Calculated results with some random noise added

argutite (GeO2), F on O's site next to interstitial H by approximate HSE06 → charge-neutral pair binding energy 0.08 eV
bulk hexagonal BN, nearest-neighbor pair of O in place of one N atom and Mg substituting for B by approximate HSE06 → ε(0/-1) above the valence band maximum 4.86 eV
bixbyite Y2O3, Hf_Y-N_O pair by approximate HSE06 → neutral-state association energy 3.94 eV
HfZrO4 [Pc], La on the Hf site next to Mg at a Hf site, an ordered alloy by approximate HSE06 (remark: the host may rearrange around Mg_Hf(0)) → binding energy (positive if they attract) (between neutral defects) 1.34 eV
bixbyite In2O3, C_O-Zr_In pair by approximate HSE06 (remark: C_O–Zr_In(+7) may not be converged; the host may rearrange around C_O–Zr_In(+5); C_O–Zr_In(+5) may not be converged) → transition level above valence band (+7/+5) 0.95 eV
monoclinic HfO2, Sr on the Hf site beside La in place of one Hf atom by approximate HSE06 (remark: the host may rearrange around La_Hf–Sr_Hf(0); the host may rearrange around Sr_Hf(0)) → binding energy in the neutral charge state 0.89 eV
wurtzite GaN, Cd_Ga-Fe_Ga complex by approximate HSE06 → binding energy (positive if they attract) (Cd_Ga(0) + Fe_Ga(0) → Cd_Ga–Fe_Ga(0)) 0.61 eV
SnO [P4/nmm], interstitial C in charge state -2, tetragonal by approximate HSE06 (remark: In r2SCAN a form with the displaced host atom further from the guest, or the host further rearranged, lies up to 0.8 eV below the lowest compact form) → energy barrier for diffusion (excluding formation) (within the (0 0 1) plane) 1.41 eV
4H-SiC [P63mc], Si on C's site next to a vacancy of C by approximate HSE06 (remark: Si_C–v_C can rearrange into a lower defect) → transition level above valence band (0/-1) 2.74 eV
Ga2O3 [C2/m], vacancy-mediated N diffusion, β-phase, on O's site, paired with a vacancy of O, charge +1 by approximate r2SCAN → hopping barrier for long-range diffusion (along [0 1 0]) 2.13 eV
monoclinic ZrO2, nearest-neighbour pair of Ga substituting for Zr and substitutional Ge on the Zr site by approximate HSE06 → energy of the -1/-3 transition below the conduction band bottom 1.27 eV
beta-Si3N4, Ti substituting for Si beside P substituting for Si by approximate HSE06 (remark: some electrons of P_Si–Ti_Si(-3) may be the host's own; some electrons of P_Si–Ti_Si(-4) may be the host's own; P_Si–Ti_Si(-4) may not be converged) → transition level above valence band (-3/-4) 5.54 eV
cubic Sc2O3 [Ia-3], Zr_Sc substitutional defect adjacent to the V_Sc defect by approximate HSE06 (remark: the host may rearrange around Zr_Sc–v_Sc(+1)) → fixed-charge binding energy (q = +1) 0.37 eV
AlAs [F-43m], 0 state of O_int, zinc-blende by approximate HSE06 (remark: The program warned of excitonic_instability at the lowest form or on the highest hop, so an electronic state may not be the lowest) → kinetic barrier to long-range diffusion (in all three dimensions) 1.52 eV
alpha-quartz SiO2 [P3221], nearest-neighbour configuration of a single Hf atom replacing Si and a vacancy left by a missing O atom by approximate HSE06 (remark: at or just beyond a band edge in HSE06) → -1/-2 thermodynamic level below the CBM -0.15 eV
zinc-blende ZnSe, interstitial As atoms with charge -1 by approximate r2SCAN (remark: In r2SCAN, at the highest saddle, a mostly filled level lies 0.18 eV above the host's conduction edge, so with that method's gap the defect may not hold this charge there) → migration barrier (in all three dimensions) 0.92 eV
wurtzite AlN [P63mc], substitutional Ca on the Al sublattice next to Ge on the Al site by approximate HSE06 → stabilization energy of the pair in Ca_Al(+1) + Ge_Al(+1) → Ca_Al–Ge_Al(+2) -0.3 eV
rutile SnO2, Nb substituting for Sn as a nearest neighbour of the In-on-Sn substitution by approximate HSE06 → binding energy (positive if they attract) (In_Sn(0) + Nb_Sn(+1) → In_Sn–Nb_Sn(+1)) 0.62 eV
alpha-Al2O3, C occupying one O site with Hf on the Al sublattice as its nearest neighbour by approximate HSE06 (remark: C_O–Hf_Al(+4) may not be converged; the host may rearrange around C_O–Hf_Al(+4)) → thermodynamic +4/+3 level above the valence band 1.51 eV
YF3 [Pnma], Si on interstitial sites carrying total charge 0, orthorhombic by approximate r2SCAN → hopping barrier for long-range diffusion (along [0 1 0]) 0.98 eV
hexagonal La2O3 [P-3m1], nearest-neighbour configuration of Zr substituting for La and substitutional N on the O site by approximate HSE06 (remark: the host may rearrange around N_O–Zr_La(+6); N_O–Zr_La(+6) may not be converged; the host may rearrange around N_O(+5); N_O(+5) may not be converged) → pair binding energy at total charge +6 0.49 eV
silicon, Ge_Si-Fe_i pair by approximate HSE06 → charge-conserving binding energy for Ge_Si(0) + Fe_i(0) → Ge_Si–Fe_i(0) 0.04 eV
zinc-blende InP [F-43m], N occupying one P site next to the V_In defect by approximate HSE06 (remark: N_P–v_In can rearrange into a lower defect; v_In can rearrange into a lower defect) → fixed-charge binding energy for N_P(0) + v_In(-3) → N_P–v_In(-3) 0.32 eV
diamond, Ge on C's site next to interstitial H by approximate HSE06 (remark: Ge_C–H_i(0) is lower with its parts further apart) → binding energy (positive if they attract) (Ge_C(0) + H_i(0) → Ge_C–H_i(0)) -0.57 eV
bulk 2H-MoS2, F replacing a S atom by approximate HSE06 → transition level above valence band (+1/0) -0.04 eV
In0.5Ga0.5As, with In and Ga in alternate (001) planes (the real alloy is mostly random), nearest-neighbour configuration of the In vacancy and Be occupying one Ga site by approximate HSE06 (remark: Be_Ga–v_In(0) can rearrange into a lower defect; the host may rearrange around Be_Ga–v_In(0); Be_Ga–v_In can rearrange into a lower defect; v_In can rearrange into a lower defect) → binding energy (positive if they attract) (Fermi level at mid-gap) 0.26 eV
ZrSiO4 [I41/amd], nearest-neighbour configuration of one F atom in place of a host O atom and substitutional F on the O site by approximate HSE06 → fixed-charge binding energy for F_O(+1) + F_O(+1) → F_O–F_O(+2) -0.4 eV
rock-salt MgO, B on Mg's site next to Sc on Mg's site by approximate HSE06 → binding energy (positive if they attract) (B_Mg(-1) + Sc_Mg(0) → B_Mg–Sc_Mg(-1)) 1.38 eV
zinc-blende ZnS, 1NN complex of a vacancy on the S sublattice with an extra H atom between lattice sites by approximate HSE06 → ε(+1/-1) referenced to the valence band edge 1.79 eV
GaSb [F-43m], interstitial Au diffusion, zinc-blende, charge +1 by approximate r2SCAN → diffusion barrier (in all three dimensions) 0.36 eV
zinc-blende GaAs, substitutional Ga on the As sublattice next to Mg replacing a Ga atom by approximate HSE06 → binding energy associated with Ga_As(+1) + Mg_Ga(-1) + 3 h⁺ → Ga_As–Mg_Ga(+3) 0.66 eV
anatase (TiO2), first-neighbour pair formed by the Y-on-Ti substitution and Y substituting for Ti by approximate HSE06 (remark: the host may rearrange around Y_Ti–Y_Ti(+1)) → energy of the +1/0 transition above the valence band top 0.91 eV